# Approximate values from a learned model for known or invented materials (not first-principles results)

Crystal	Space group	Functional	Result
InPb<sub>2</sub>LiBr<sub>6</sub>	R3	ML-r2SCAN+rVV10	bulk modulus 17.8 GPa
Fe<sub>2</sub>Ba<sub>2</sub>B<sub>3</sub>	Cmce	ML-HSE	predicted band gap 0.00 eV